Surrogate-model predictions

At the ML-r2SCAN+rVV10 level, a monoclinic ScNbO4 (010)/cubic CdTe (110) stack shows a work of separation (WoS) of 0.33 J/m2.
According to ML-r2SCAN+rVV10, a cubic VRh3 (100)/monoclinic YTaO4 (001) stack (remark: this method failed a lab check: work of separation) has a work of separation (WoS) of 2.4 J/m2.
At the ML-r2SCAN+rVV10 level, a cubic DyH2 (111)/rhombohedral RbLuSe2 (0001) stack (remark: this method failed a lab check: work of separation) shows a work of separation (WoS) of 0.16 J/m2.
According to ML-r2SCAN+rVV10, a cubic YIr2 (111)/tetragonal CaCrO4 (110) stack (remark: this method failed a lab check: work of separation) has a work of separation (WoS) of 1.97 J/m2.